Approximate values from a learned model for known or invented materials:

According to ML-r2SCAN, amorphous HfO₂ with a Ni₃V metal gate (remark: a learned potential made the glass) has a work of separation W_sep without relaxation of 2.3 J m⁻².
At the ML-r2SCAN level, the (100) surface of monoclinic AsCuSeTe [P2₁/c, monoclinic] shows an ionization energy of 4.8 eV.
At the ML-HSE06 with spin-orbit coupling level, cubic Ni₈RhS₈ [Pm3̄n, cubic] shows an estimated band gap of 0.0 eV.
According to ML-HSE06, CaNb2O6 [Pmc21] has an estimated band gap of 4.4 eV.
According to ML-r2SCAN, tetragonal Au₂MnPt₉ [P4/mmm, tetragonal] has an estimated band gap of 0.0 eV.
According to ML-r2SCAN, the (321) surface of SrCu4Sn2 [I4/mcm] has a surface energy of 0.9 J m⁻².
According to ML-r2SCAN+rVV10, amorphous SiBOxNy (Si:B = 91:9, O:N = 80:20) (remark: a learned potential made the glass) has a formation energy of -2.5 eV atom⁻¹.
According to ML-r2SCAN+rVV10, Mg(0001) [P6₃/mmc]/KH(110) [Fm3̄m] (remark: this method failed a lab check) has a work of separation W_sep of 0.5 J m⁻².
At the ML-PBEsol level, tetragonal Sb₂Sc₅Si [I4/mcm, tetragonal] shows a bulk modulus B0 of 83 GPa.
At the ML-r2SCAN with HSE06 band edges level, the Zr₂Pd/α-Ga₂O₃(112̄0) interface (remark: this method failed a lab check) shows an electron injection barrier of 0.2 eV.
According to ML-r2SCAN+U+rVV10, PbPtI6 [P-31m] has an effective mass (holes) of 1.6 mₑ.
At the ML-r2SCAN+rVV10 with HSE06 band edges level, Pnma GdGaO3(100) on Pnma GeSe(001) (remark: 4f levels left out) shows a ΔEv (film relative to the substrate) of -3.1 eV.